A fitted model's guesses for materials that may not exist (not calculations)

Within ML-r²SCAN+rVV10, the (110) surface plane of orthorhombic Y$_{2}$TeSe$_{2}$ (space group No. 71) is found to have an E$_{surf}$ of 0.53 J m⁻².